Estimated by a model fitted to DFT

Task: estimate the ML-HSE06 result for Te on the O sublattice immediately neighbouring a single Ta atom replacing Hf in monoclinic HfO2 (remark: shallow levels aren't counted).
Answer: E(+3/+1) − E_VBM 1.73 eV

Q: What does ML-HSE06 give for interstitial Li next to interstitial vanadium (V, which isn't a vacancy) in 3C-SiC (F-43m) (remark: shallow levels aren't counted)?
A: The transition level above valence band (+1/0) is 2.08 eV.

Q: What does ML-HSE06 give for Y substituting for Al and one Na atom in place of a host Al atom side by side in corundum (Al2O3) (remark: shallow levels aren't counted)?
A: The transition level for +1/0 relative to the VBM is 0.67 eV.

Task: estimate the ML-estimated HSE06 result for one Cu atom in an interstitial position as a nearest neighbour of an interstitial H atom in low quartz (SiO2) (remark: shallow levels aren't counted).
Answer: transition level for +2/0 relative to the VBM 3.42 eV